* Pd(111)/Sc2O3(110) (bixbyite structure) interface: ML-r²SCAN+rVV10 with HSE06 band edges electron injection barrier 2.98 eV
* Pb(001)/Ta2O5(110) (B-type pentoxide structure) interface: ML-r²SCAN+rVV10 with HSE06 band edges electron injection barrier 1.77 eV
* Cr(110)/HfGeO4(001) (scheelite structure) interface: ML-r²SCAN+rVV10 with HSE06 band edges electron injection barrier 1.86 eV
* Bi(0001) on BaO-ended BaZrO3(001) (cubic perovskite structure): ML-r²SCAN+rVV10 with HSE06 band edges electron injection barrier 2.84 eV
* Cu(111) on BeO(11−20) (wurtzite structure): ML-r²SCAN+rVV10 with HSE06 band edges electron injection barrier 5.15 eV
* Re(0001) on CuAlO2(01−12) (delafossite structure): ML-r²SCAN+rVV10 with HSE06 band edges electron injection barrier 1.82 eV
* Ta(110)/Mg-ended KMgF3(001) (cubic perovskite structure) interface: ML-r²SCAN+rVV10 with HSE06 band edges electron injection barrier 3.54 eV
* Mo(110) on LaGaO3(010) (orthorhombic perovskite structure): ML-r²SCAN+rVV10 with HSE06 band edges electron injection barrier 2.11 eV
* Ba(110)/Hf-ended SrHfO3(101) (orthorhombic perovskite structure) interface: ML-r²SCAN+rVV10 with HSE06 band edges electron injection barrier 0.76 eV
* Pd(111)/Ta3N5(110) (pseudobrookite structure) interface: ML-r²SCAN+rVV10 with HSE06 band edges electron injection barrier 0.81 eV
* Rh(001) on NaCl(001) (rock salt structure): ML-r²SCAN+rVV10 with HSE06 band edges electron injection barrier 2.67 eV
* Ir(111) on SrF2(111) (fluorite structure): ML-r²SCAN+rVV10 with HSE06 band edges electron injection barrier 4.30 eV
* Fe(110)/InTaO4(010) (wolframite structure) interface: ML-r²SCAN+rVV10 with HSE06 band edges electron injection barrier 1.44 eV
* In(101) on TiO2-ended SrTiO3(001) (cubic perovskite structure): ML-r²SCAN+rVV10 with HSE06 band edges electron injection barrier 0.10 eV
* Cr(110)/NaF(001) (rock salt structure) interface: ML-r²SCAN+rVV10 with HSE06 band edges electron injection barrier 3.02 eV
* Al(001)/Sr-ended SrZrO3(010) (orthorhombic perovskite structure) interface: ML-r²SCAN+rVV10 with HSE06 band edges electron injection barrier 0.91 eV
* V(110)/TiO2-ended BaTiO3(001) (cubic perovskite structure) interface: ML-r²SCAN+rVV10 with HSE06 band edges electron injection barrier -0.13 eV
* Pd(001)/Ta2O5(100) (B-type pentoxide structure) interface: ML-r²SCAN+rVV10 with HSE06 band edges electron injection barrier 1.10 eV
* Pd(111) on HfSiO4(101) (zircon structure): ML-r²SCAN+rVV10 with HSE06 band edges electron injection barrier 4.53 eV
* La(001) on LaGaO3(100) (orthorhombic perovskite structure): ML-r²SCAN+rVV10 with HSE06 band edges electron injection barrier 1.25 eV
* CuZn(110)/LaOBr(001) (matlockite structure) interface: ML-r²SCAN+rVV10 with HSE06 band edges electron injection barrier 1.93 eV
* Sc(0001) on LaScO3(001) (orthorhombic perovskite structure): ML-r²SCAN+rVV10 with HSE06 band edges electron injection barrier 1.15 eV
* Tl(0001)/In2O3(0001) (corundum structure) interface: ML-r²SCAN+rVV10 with HSE06 band edges electron injection barrier -0.26 eV
* Pd(111) on KTaO3(110) (cubic perovskite structure): ML-r²SCAN+rVV10 with HSE06 band edges electron injection barrier 0.19 eV